| compound | method | remark | electron barrier [eV] |
|---|---|---|---|
| aluminum nitride (0001)B with a hafnium monosilicide (110) overlayer, coincidence cell 2 | ML-r²SCAN+rVV10 with HSE06 band edges | this method failed a lab check | 2.43 |
| neodymium aluminate (101̄1) with a SrAg₅(0001) overlayer | ML-r²SCAN+rVV10 with HSE06 band edges | this method failed a lab check; 4f levels left out | 1.47 |
| Pm-3m Ti3AlC(100) on P63mc AlN(10-10) | ML-r²SCAN+rVV10 with HSE06 band edges | this method failed a lab check | 2.45 |
| molybdenum diselenide (0001) with a PdCu₃(110) overlayer | ML-r²SCAN+rVV10 with HSE06 band edges | this method failed a lab check | 0.51 |
| Pm-3m PdCu3(111) on P63mc ZnS(10-10) [4H polytype] | ML-r²SCAN+rVV10 with HSE06 band edges | this method failed a lab check | 1.64 |
| potassium selenide (111) with a scandium digermanide (010) overlayer | ML-r²SCAN+rVV10 with HSE06 band edges | this method failed a lab check | 1.27 |
| calcium metaborate (001) with a diplatinum silicide (112) overlayer | ML-r²SCAN+rVV10 with HSE06 band edges | this method failed a lab check | 3.85 |
| P63/mmc PdTe(10-10) on Cmc21 Si2N2O(010), fit 2 | ML-r²SCAN+rVV10 with HSE06 band edges | this method failed a lab check | 4.65 |
| ceria(111) with a PdHg(110) overlayer | ML-r²SCAN+rVV10 with HSE06 band edges | this method failed a lab check | 0.71 |
| Rb₂CaH₄(001) with a platinum ditelluride (0001) overlayer | ML-r²SCAN+rVV10 with HSE06 band edges | this method failed a lab check | 3.50 |
| AlGaN₂(100) [wurtzite (11-20)] with a nickel(110) overlayer | ML-r²SCAN+rVV10 with HSE06 band edges | this method failed a lab check | 2.14 |
| Im-3m W(110) on Immm LiC(011), fit 4 | ML-r²SCAN+rVV10 with HSE06 band edges | this method failed a lab check | 0.65 |
| hexagonal silicon nitride (0001) with a trinickel silicide (110) overlayer | ML-r²SCAN+rVV10 with HSE06 band edges | this method failed a lab check | 4.21 |
| scandium niobate (010) with a tungsten mononitride (0001) overlayer | ML-r²SCAN+rVV10 with HSE06 band edges | this method failed a lab check | 0.92 |
| tungsten disulfide (0001) with a niobium(110) overlayer | ML-r²SCAN+rVV10 with HSE06 band edges | this method failed a lab check | 0.68 |
| AgYTe₂(100) with a titanium aluminum carbide 312 (0001) overlayer | ML-r²SCAN+rVV10 with HSE06 band edges | this method failed a lab check | 0.82 |
| sodium iodide (100) with an iridium(100) overlayer | ML-r²SCAN+rVV10 with HSE06 band edges | this method failed a lab check | 1.66 |
| SrCaSi(101) with a titanium(101̄1) overlayer, coincidence cell 3 | ML-r²SCAN+rVV10 with HSE06 band edges | this method failed a lab check | 0.13 |
| tetragonal germanium dioxide (100) with a β-W(110) overlayer | ML-r²SCAN+rVV10 with HSE06 band edges | this method failed a lab check | 0.06 |
| ScPdSb(110) with a Ti₃Ge(110) overlayer | ML-r²SCAN+rVV10 with HSE06 band edges | this method failed a lab check | 0.45 |
| NaErS₂(101̄4) with a dimolybdenum nitride (001) overlayer, coincidence cell 2 | ML-r²SCAN+rVV10 with HSE06 band edges | this method failed a lab check; 4f levels left out | 0.59 |
| InGaAs₂(100) [zincblende (110)] with a Hf₅Te₄(110) overlayer | ML-r²SCAN+rVV10 with HSE06 band edges | this method failed a lab check | 0.09 |
| P63/mmc Ta4AlC3(0001) on P-3m1 ZrSe2(0001) | ML-r²SCAN+rVV10 with HSE06 band edges | this method failed a lab check | 0.08 |
| gallium antimonide (110) with an iron palladium (100) overlayer | ML-r²SCAN+rVV10 with HSE06 band edges | this method failed a lab check | 0.48 |
| Ca₄P₂O(001) with an YGe(001) overlayer | ML-r²SCAN+rVV10 with HSE06 band edges | this method failed a lab check | 0.47 |
| zinc selenide (110) with a hafnium carbide (100) overlayer | ML-r²SCAN+rVV10 with HSE06 band edges | this method failed a lab check | 1.09 |
| gadolinium stannate (110) with a monoclinic molybdenum dioxide (101̄) overlayer | ML-r²SCAN+rVV10 with HSE06 band edges | this method failed a lab check; 4f levels left out | 1.39 |
| KLaO₂(101̄4) with a Bi₄Se₃(0001) overlayer | ML-r²SCAN+rVV10 with HSE06 band edges | this method failed a lab check | 3.93 |
| Ba₂ZrO₄(001) with a Ba₃SnO(110) overlayer | ML-r²SCAN+rVV10 with HSE06 band edges | this method failed a lab check | 0.78 |
| Pm-3m FeCo(110) on Pnma CaZrO3(100), fit 2 | ML-r²SCAN+rVV10 with HSE06 band edges | this method failed a lab check | 1.46 |
| lanthanum bromide (101̄1) with an α-W(110) overlayer | ML-r²SCAN+rVV10 with HSE06 band edges | this method failed a lab check | 1.41 |
| tetragonal barium titanate (100) with an yttrium monosilicide (001) overlayer | ML-r²SCAN+rVV10 with HSE06 band edges | this method failed a lab check | 0.08 |